In place of calculations or measurements, all entries below give a machine-learned model's estimate of what the named method would yield. Some random noise has been added.

The solute segregation energy (energy with the dopant at its preferred interface site less that with it in the semiconductor) that ML-estimated r2SCAN assigns to interstitial vanadium at an interface site in the amorphous SiO1.22N0.52/Si(001) stack (remark: an idealized interface; a learned potential made the glass) is -0.30 eV.
For the Bi(0001)-on-orthorhombic perovskite-type LaScO3(010) interface carrying Zr at a dose of 9.9e14 cm^-2 (remark: not checked against measurements), the ML-estimated r2SCAN impurity-modified work of separation is 1.67 J/m2.
The entry for the nearest-neighbour pair of vanadium on the In sublattice and the Ga vacancy in crystalline InGaZnO4, with Ga and Zn ordered in rows records the ML-estimated HSE06 pairing energy (isolated neutral defects minus neutral pair, positive if bound) as 4.4 eV.
Entry for substitutional As as a nearest neighbour of the Cr_Si substitutional defect in silicon: ML-estimated HSE06 pairing energy (isolated neutral defects minus neutral pair, positive if bound) = 1.3 eV.
Note on C occupying one Si site at the boundary between Si(110) and a film of NiB (remark: an idealized interface): segregation energy (dopant energy at the best interface site minus that inside the semiconductor) with ML-estimated r2SCAN is about -0.5 eV.
Checked the ML-estimated HSE06 defect binding energy (pair and separate parts all uncharged, positive means bound) for the 1NN complex of one Co atom in place of a host Ti atom with a vacancy left by a missing O atom in TiO2 (P42/mnm) and got 2.7 eV.
The entry for monolayer MoSe2 with one N atom in place of a host Se atom sitting right next to an extra vanadium atom on the monolayer records the ML-estimated HSE06 neutral binding energy (referenced to the two isolated neutral defects, positive if pairing is favoured) as 1.8 eV.
Here the binding energy (drop in energy from two distant neutral defects to one neutral pair) for a pair of adjacent defects in rutile GeO2 comprising one Ni atom in an interstitial position and substitutional Si on the O site is given by ML-estimated HSE06 as 3.3 eV.
Property: interstitial-to-cluster binding energy; system: the complex formed when interstitial Au joins the vacancy-centred InV cluster in silicon (remark: all defects neutral); ML-estimated HSE06 value: about 4.6 eV.
For the neutral complex binding energy for an interstitial Ta atom immediately neighbouring F at an interstitial site in SiGe, ordered as zinc blende (the real alloy is random), the ML-estimated HSE06 value is 1.3 eV.
Here the neutral-pair binding energy (positive when the pair is more stable than its separate neutral parts) for the Al interstitial and the Mg-on-Sn substitution in adjacent positions in the rutile SnO2 lattice is given by ML-estimated HSE06 as about 5.4 eV.
The short answer is that the ML-estimated r2SCAN work of separation after relaxation for Rh(111) in contact with Ga2O3(100) (β-gallia structure) across an interface containing Cl at 0.44 monolayer coverage (remark: not checked against measurements) is 0.2 J/m².
According to ML-estimated r2SCAN, the bulk-to-interface transfer energy (dopant energy at the best interface site minus that in the semiconductor) for S on the Ge sublattice at the interface of Ge(110) with an overlayer of YPt3 (remark: an idealized interface) equals about -2.85 eV.
Question: For interstitial Li trapped by the vacancy-dopant cluster Se4V in germanium, what is the neutral-interstitial binding energy in ML-estimated HSE06? Answer: 1.2 eV.
